Properties predicted by machine learning for possibly hypothetical materials (not simulated directly)

We ran ML-r²SCAN+U on GeCuO₄ in Cmmm and found that its resistivity times mean free path along worst axis is 73 ×10⁻¹⁶ Ω m². We ran ML-r²SCAN on Zr₁₂AgTe₃ in P4/mmm and found that its resistivity times mean free path along worst axis is 30 ×10⁻¹⁶ Ω m². When Hf2Co2Au in Cmmm is calculated with ML-r²SCAN, the resistivity times mean free path along worst axis is 26 ×10⁻¹⁶ Ω m². When Pt3N in P6322 is calculated with ML-r²SCAN, the resistivity times mean free path along worst axis is 16 ×10⁻¹⁶ Ω m². When SrCaAl₂Ga₂Au₄ in P4/nmm is calculated with ML-r²SCAN, the resistivity times mean free path along worst axis is 41 ×10⁻¹⁶ Ω m². When Si₂Au₇Al₂ in C2/m is calculated with ML-r²SCAN, the resistivity times mean free path along worst axis is 23 ×10⁻¹⁶ Ω m². When PtAu₂Sn₃ in R3̄c is calculated with ML-r²SCAN, the resistivity times mean free path along worst axis is 16 ×10⁻¹⁶ Ω m². We ran ML-r²SCAN on Ti10InSb5 in I422 and found that its resistivity times mean free path along worst axis is 39 ×10⁻¹⁶ Ω m².